Machine-learning estimates, not calculations

With ML-predicted r2SCAN, we obtain for the As_C–V_C complex in charge state 0 in 3C-SiC a rate-limiting migration barrier of 4.39 eV.
With ML-HSE06, we obtain for the interstitial Cu atom in the +1 charge state in Hf0.5Zr0.5O2 in hafnia's polar orthorhombic form, with Hf and Zr in alternate (001) planes a migration barrier of 1.29 eV.
Calculations on Fe on Al's site next to W on Al's site in α-Al2O3 with ML-predicted HSE06 yield a fixed-charge binding energy (q = 0) of 0.86 eV.